These calculated values have been blurred a little, so none is exact

Compound, Space group, Case, Theory, Remark, Result
MoS2, P63/mmc, "La migration by the interstitial mechanism, bulk 2H, charge +3", approximate DFT-HSE06, "r2SCAN's barrier changed by -0.38 eV from the smaller supercell to the larger, so it may not be converged in the cell's size", migration barrier in the (0 0 1) plane 1.73 eV
alpha-Al2O3, -, Zr on the Al site neighboring the H interstitial (Zr_Al–H_i), approximate DFT-HSE06, -, complex binding energy (positive means attraction) for EF at the VBM -0.17 eV
zircon-type HfSiO4, -, Si vacancy neighboring the H interstitial (V_Si–H_i), approximate DFT-HSE06, the host may rearrange around v_Si–H_i(0); v_Si can rearrange into a lower defect, complex binding energy (positive means attraction) for V_Si⁻¹ + H_i⁺¹ -> (V_Si–H_i)⁰ 2.6 eV
sinoite (Si2N2O), -, O vacancy neighboring the H interstitial (V_O–H_i), approximate DFT-HSE06, -, complex binding energy (positive means attraction) for V_O⁰ + H_i⁻¹ -> (V_O–H_i)⁻¹ 0.84 eV
GaP, -, "Sb hopping between interstitial positions, q=-1", approximate DFT-HSE06, -, Em (3D) 1.32 eV
beta-Ga2O3, -, Al on the Ga site neighboring Li on the Ga site (AlGa–LiGa), approximate DFT-HSE06, -, (+1/0) donor level above the valence band 1.38 eV
GaN, -, Fe on the Ga site neighboring Ge on the Ga site (FeGa–GeGa), approximate DFT-HSE06, -, (+1/0) donor level below the conduction band 1.08 eV
AlAs, -, C on the As site neighboring an Al vacancy (CAs–VAl), approximate DFT-HSE06, C_As–v_Al can rearrange into a lower defect; v_Al can rearrange into a lower defect, complex binding energy (positive means attraction) for EF at midgap -0.53 eV
ZrSiO4, I41/amd, Y on the Zr site neighboring the H interstitial (Y_Zr–H_i), approximate DFT-HSE06, -, complex binding energy (positive means attraction) for Y_Zr⁻¹ + H_i⁻¹ -> (Y_Zr–H_i)⁻² -0.47 eV
cubic Y2O3, -, Hf on the Y site neighboring an Y vacancy (HfY–VY), approximate DFT-HSE06, -, complex binding energy (positive means attraction) for neutral pair from neutral constituents 3.53 eV
C, Fd-3m, Mg on C's site next to Sn on C's site, approximate DFT-HSE06, -, (+1/0) donor level below the conduction band 4.72 eV
CdTe, -, Ga on the Cd site neighboring a Te vacancy (GaCd–VTe), approximate DFT-HSE06, -, complex binding energy (positive means attraction) for Ga_Cd⁺¹ + V_Te⁰ + 2 e⁻ -> (Ga_Cd–V_Te)⁻¹ 0.5 eV
m-ZrO2, -, Cl on the O site neighboring Nb on the Zr site (ClO–NbZr), approximate DFT-HSE06, -, complex binding energy (positive means attraction) for Cl_O⁺¹ + Nb_Zr⁻¹ -> (Cl_O–Nb_Zr)⁰ 0.14 eV
zinc-blende SiGe, F-43m, "P on Si's site next to P on Si's site, an ordered alloy", approximate DFT-HSE06, P_Si–P_Si can rearrange into a lower defect; P_Si(+1) can rearrange into a lower defect, complex binding energy (positive means attraction) for P_Si⁺¹ + P_Si⁺¹ + e⁻ -> (P_Si–P_Si)⁺¹ -0.13 eV
4H-SiC, P63mc, Al on Si's site next to Ge on Si's site, approximate DFT-HSE06, -, (0/-1) acceptor level above the valence band 0.52 eV
tungstenite (WS2), P63/mmc, N on the S site neighboring Nb on the W site (NS–NbW), approximate DFT-HSE06, -, (-1/-2) double acceptor level below the conduction band 0.8 eV
monoclinic HfO2, P21/c, Lu on Hf's site next to Ti on Hf's site, approximate DFT-HSE06, -, (+1/0) donor level above the valence band 0.25 eV
hexagonal La2O3, P-3m1, Ge on the La site neighboring Y on the La site (GeLa–YLa), approximate DFT-HSE06, -, complex binding energy (positive means attraction) for neutral pair from neutral constituents -0.1 eV
diamond-cubic Ge, Fd-3m, C on Ge's site next to C on Ge's site, approximate DFT-HSE06, -, complex binding energy (positive means attraction) for C_Ge⁰ + C_Ge⁰ + e⁻ -> (C_Ge–C_Ge)⁻¹ -0.74 eV
AlN, -, Ge on the Al site neighboring Ti on the Al site (GeAl–TiAl), approximate DFT-HSE06, -, complex binding energy (positive means attraction) for Ge_Al⁺¹ + Ti_Al⁺¹ -> (Ge_Al–Ti_Al)⁺² -0.56 eV
CaF2, Fm-3m, interstitial F neighboring interstitial F (F_i–F_i), approximate DFT-HSE06, -, complex binding energy (positive means attraction) for F_i⁻¹ + F_i⁻¹ -> (F_i–F_i)⁻² -0.36 eV
bixbyite In2O3, -, "Ti hopping between interstitial positions, q=+4", approximate DFT-HSE06, "In r2SCAN a form with the displaced host atom further from the guest, or the host further rearranged, lies up to 0.2 eV below the lowest compact form", Em (3D) 1.55 eV
wurtzite BeO, -, "N hopping between interstitial positions, q=-3", approximate DFT-HSE06, -, Em (3D) 2.96 eV
α-quartz SiO2, P3221, As on the Si site neighboring interstitial O (As_Si–O_i), approximate DFT-HSE06, -, complex binding energy (positive means attraction) for As_Si⁺¹ + O_i⁻¹ -> (As_Si–O_i)⁰ 1.76 eV
HfZrO4, Pc, "Mg on the Hf site neighboring Si on the Hf site (MgHf–SiHf), an ordered alloy", approximate DFT-HSE06, -, complex binding energy (positive means attraction) for Mg_Hf⁻² + Si_Hf⁰ -> (Mg_Hf–Si_Hf)⁻² 0.56 eV
garnet Y3Al5O12, -, "Ga hopping between interstitial positions, q=+1", approximate DFT-r2SCAN, -, Em (3D) 0.42 eV
InGaZnO4, P2/m, "Hf on the In site neighboring interstitial O (Hf_In–O_i), an ordered alloy", approximate DFT-HSE06, -, (+2/+1) double donor level below the conduction band 2.68 eV
β-Si3N4, -, P on the Si site neighboring a Si antisite on the N site (PSi–SiN), approximate DFT-HSE06, P_Si–Si_N(-1) can rearrange into a lower defect; P_Si–Si_N(-2) can rearrange into a lower defect; P_Si–Si_N can rearrange into a lower defect, (-1/-2) double acceptor level below the conduction band 0.86 eV
tetragonal GeO2, -, Si on the Ge site neighboring a Ge vacancy (SiGe–VGe), approximate DFT-HSE06, Si_Ge–v_Ge(-4) may not be converged; Si_Ge–v_Ge can rearrange into a lower defect; v_Ge(-4) may not be converged; v_Ge can rearrange into a lower defect, complex binding energy (positive means attraction) for Si_Ge⁰ + V_Ge⁻⁴ -> (Si_Ge–V_Ge)⁻⁴ 0.21 eV
hcp Co, -, vacancy-mediated Ta diffusion on the Co sublattice, approximate DFT-r2SCAN, -, Em (3D) 0.98 eV